Estimated by a model fitted to DFT

## monoclinic HfO2 (P21/c), N_i interstitial beside an extra, interstitial Li atom
surrogate HSE06 results
remark: shallow levels aren't counted
ε(+2/0) − E_V: 2.24 eV

## 4H-SiC (P63mc), one Cu atom in an interstitial position and the P-on-Si substitution side by side
surrogate HSE06 results
binding energy (positive if they attract) (between neutral defects): 1.35 eV